These calculated values have been blurred a little, so none is exact

* polar orthorhombic HfO2, Al_Hf substitution: approximate HSE06 (remark: the host may rearrange around Al_Hf(+1)) location of ε(+1/0) above the valence band edge 0.48 eV